Estimated by a model fitted to DFT

According to surrogate HSE06, Na at an interstitial site in the first coordination shell of the N_O substitutional defect in zircon-type HfSiO4 (remark: shallow levels aren't counted) has a transition level above valence band (0/-2) of 6.63 eV.
According to ML-predicted HSE06, the Ti-on-Zn substitution directly beside one C atom in an interstitial position in wurtzite ZnO (remark: shallow levels aren't counted) has a +2/+1 thermodynamic level (from VBM) of 2.15 eV.
At the ML-HSE06 level, the Ti_Al-H_i complex in w-AlN (remark: shallow levels aren't counted) shows a 0/-1 thermodynamic level below the CBM of 1.24 eV.
According to ML-estimated HSE06, a vacant C site and an extra Cr atom between lattice sites on neighbouring sites in C (space group Fd-3m) has an equilibrium binding energy at the valence band's top of 4.34 eV.
According to ML-estimated HSE06, Cu on In's site next to Sb on In's site in bixbyite In2O3 (remark: shallow levels aren't counted) has a transition level above valence band (+2/+1) of 0.59 eV.
According to estimated HSE06, the first-neighbour pair formed by a single Te atom replacing O and Be at a site normally held by Hf in polar orthorhombic HfO2 has a binding energy at E_F = the host's own trapped hole's level of 3.53 eV.
At the ML-predicted DFT-HSE06 level, vanadium incorporated on the Ge sublattice paired with Sr incorporated on the Si sublattice in zinc-blende SiGe (ordered alloy phase) (remark: shallow levels aren't counted) shows a transition level ε(1-/0) measured from the VBM of 0.47 eV.
At the estimated HSE06 level, P on Zr's site next to interstitial Fe in monoclinic ZrO2 shows a binding energy of the +4 complex of 0.46 eV.
According to estimated HSE06, fluorine replacing an oxygen atom next to a nickel interstitial in corundum (Al2O3) has a binding energy with pair and constituents neutral of 1.45 eV.
At the surrogate r2SCAN level, S migration by the interstitial mechanism in SiO2 (space group P3221) (α-quartz, charge +2) shows an energy barrier for diffusion (excluding formation) of 0.96 eV.
At the surrogate HSE06 level, the first-neighbour pair formed by substitutional C on the Ga site and the Mg-on-Ga substitution in zinc-blende GaP (space group F-43m) (remark: shallow levels aren't counted) shows a location of ε(-1/-2) above the valence band edge of 1.99 eV.
At the ML-HSE06 level, Hf atom at an interstitial site in the +4 charge state in fluorite CaF2 shows an activation energy for migration of 2.85 eV.
According to ML-predicted r2SCAN, the +3 state of N(i) in Y2O3 (space group Ia-3) (bixbyite) has a diffusion barrier of 1.02 eV.
At the estimated HSE06 level, the Fe_Sn-I_O complex in rutile SnO2 shows a binding energy with the Fermi level at the valence band's top of -0.22 eV.
At the ML-estimated HSE06 level, the Zn-on-Ga substitution in the first coordination shell of Mn occupying one Ga site in wurtzite GaN shows an association energy for Mn_Ga(0) + Zn_Ga(-1) → Mn_Ga–Zn_Ga(-1) of 0.2 eV.
According to estimated HSE06, the 0 state of interstitial Pt in TiO2 (space group P42/mnm) (rutile) has a migration barrier of 0.95 eV.